crystal  symmetry  case  method  result
KRbYScTe4  Ama2  (010)-oriented surface  ML-r²SCAN+rVV10  ionisation energy 3.17 eV
Pd host with Ru solute at T = 750 K  -  -  ML-r2SCAN  Gibbs energy of GB segregation -0.16 eV